README: all listed values are machine-learned estimates of what the stated method would give and should not be cited as calculations or measurements. Some random noise has been added.

Result for an extra Sc atom between lattice sites sitting between the Mo3Ge film and the silicon(110) surface (remark: an idealized interface), surrogate r²SCAN level, bulk-to-interface transfer energy (dopant energy at the best interface site minus that in the semiconductor): -2.5 eV.
Question: For B at an interstitial site at the junction of Lu0.8Ti0.2O1.6 and silicon(100) (remark: an idealized interface; a learned potential made the glass), what is the interfacial dopant segregation energy in surrogate r²SCAN? Answer: -2.9 eV.
Result for the scandium/germanium(100) heterointerface hosting Mg at a site normally held by Ge (remark: an idealized interface), surrogate r²SCAN level, segregation energy: -1.2 eV.
At the surrogate r²SCAN level, the best-site segregation energy (interface minus semiconductor interior) for the FeCo2Si (Heusler type)/silicon(110) heterointerface hosting the O interstitial (remark: an idealized interface) is -0.3 eV.
Next is one P atom in place of a host Si atom at the interface that silicon(110) forms with FeCo2Si (Heusler type) (remark: an idealized interface), where surrogate r²SCAN puts the interface segregation energy at -0.8 eV.
Within the surrogate r²SCAN approximation, the best-site segregation energy (interface minus semiconductor interior) for C substituting for Si at the plane of contact between yttrium (hcp) and silicon(111) (remark: an idealized interface) takes the value about -0.6 eV.
The short answer is that the surrogate r²SCAN interfacial dopant segregation energy for interstitial O at the interface of indium (body-centred tetragonal) on silicon(111) (remark: an idealized interface) is -0.08 eV.
Note on the Pt_i defect where lanthanum monogermanide meets germanium(100) (remark: an idealized interface): segregation energy with surrogate r²SCAN is -2.7 eV.
In the surrogate r²SCAN description of interstitial Ti at the interface of germanium(100) with an overlayer of lanthanum (remark: an idealized interface), the best-site segregation energy is -2.8 eV.
According to surrogate r²SCAN, the segregation energy (best interface site versus semiconductor bulk, negative values favour pile-up) for the H_i defect at the Sc0.9Al0.1O1.5/silicon(100) interface (remark: an idealized interface; a learned potential made the glass) equals -0.3 eV.
The surrogate r²SCAN data give the bulk-to-interface transfer energy (dopant energy at the best interface site minus that in the semiconductor) for an interface between NbAu2 and silicon(111) containing C on a host lattice site (remark: an idealized interface) as -0.5 eV.
For the segregation energy (final minus initial energy as the dopant leaves the semiconductor interior for the best interface site) for the lithium (bcc)/germanium(100) interface with B at an interstitial site (remark: an idealized interface), the surrogate r²SCAN value is about -2.92 eV.
For one N atom in place of a host Si atom located at the SiGe(110)/V3Ge boundary (remark: an idealized interface), surrogate r²SCAN gives the interfacial segregation energy (energy at the preferred interface site, taking the semiconductor interior as zero) as -2.9 eV.
The value we adopt for the surrogate r²SCAN dopant segregation energy of the Bi_Si substitutional defect at the buried interface of thallium-covered silicon(100) (remark: an idealized interface) is -1.8 eV.
